1. Hf3Nb3Mo3N8 (hafnium niobium molybdenum nitride) in P31m, (11-22)-oriented surface: an ML model of the study of adsorption in HSE06+D4 (starting from r2SCAN+rVV10's structures) adsorption energy E_ads of CO calculated using HSE06 with the D4 dispersion correction -2.53 eV
2. Ti2MnGe3 (titanium manganese germanide) in Amm2, (001)-oriented surface: an ML model of the study of adsorption in HSE06 (starting from r2SCAN+rVV10's structures) HSE06-calculated oxygen adsorption energy ΔE_O -0.27 eV
3. Pt3AlSb (platinum aluminum antimonide) in P-6m2, (11-20)-oriented surface: ML-RPBE RPBE-calculated adsorption energy E_ads for COOH -0.65 eV
4. intermetallic Sr2NiPtAl4(010) surface in Amm2: ML-r²SCAN energy of hydrogen adsorption with the regularized-restored SCAN (r²SCAN) functional -0.78 eV